Values estimated by a neural network for known or invented materials (not calculations)

[ML-r²SCAN with HSE06 band edges] NH4Cl in P4/nmm, S on N's site (remark: further charges may be stable): (0/+) CTL above the VBM = 3.95 eV